Machine-learning estimates, not calculations

formula  functional  remark  work of separation [J/m²]
tetragonal TaO2(101) deposited on cubic SrPd2(111)  ML-r²SCAN+rVV10  -  2.1
Re(0001)/BaSO4(100) stack  ML-r²SCAN+rVV10  this method failed a lab check: a work of adhesion's change between two substrates  0.67